ML estimates for possibly hypothetical materials (not first-principles results).

We ran ML-r2SCAN+U on monoclinic VNbO₄ (Pc, #7) and found that its formation energy from the elements is -2.82 eV per atom. We ran ML-r2SCAN+rVV10 on (SiO₂)₀.₆₆₇(K₂O)₀.₂₆₇(Na₂O)₀.₀₆₇ glass (remark: a learned potential made the glass) and found that its ΔE_form is -2.72 eV per atom. When the (11-20) face of rhombohedral Sn₃GeSb₆Se₁₄ (R-3m, #166) is calculated with ML-r2SCAN+rVV10, the E_surf is 0.40 J m⁻². When W2O5F2 (Fmm2) is calculated with ML-r2SCANh, the formation energy from the elements is -2.46 eV per atom. When the (010) face of triclinic CuAl₂SbO₆ (P-1, #2) is calculated with ML-r2SCAN+rVV10, the E_surf is 0.88 J m⁻². When monolayer SnO on RuO2(110) is calculated with ML-r2SCAN+rVV10 with HSE06 band edges (remark: this method failed a lab check), the φBn is 2.32 eV. We ran ML-r2SCANh on Cs2K7PuCl2O15 (Cmcm) (remark: without LO-TO splitting) and found that its highest optical phonon frequency at Γ is 1000 1/cm. When monoclinic Ni₂Ti₃O₈ (P2₁/c, #14) is calculated with ML-r2SCAN, the κL (avg., isotopically pure, 300 K, r2SCAN-BTE) is 6.9 W/(m·K). When Fm-3m PbS(110) on P-421m BaS3(001) is calculated with ML-r2SCAN+rVV10 with HSE06 band edges, the ΔEv (PbS relative to BaS₃) is 1.75 eV. When the (114) face of tetragonal SrAgO₂ (P4/mmm, #123) is calculated with ML-r2SCAN, the E_vac − EF is 4.44 eV. When rhombohedral Mg₆Sb₅N (R-3c, #167) is calculated with ML-r2SCAN, the modulus of rigidity is 17.9 GPa. We ran ML-r2SCAN+rVV10 on triclinic V₂₄H₂₆N₂O₁₄Zn₂ (P-1, #2) and found that its estimated Eg is 0.07 eV.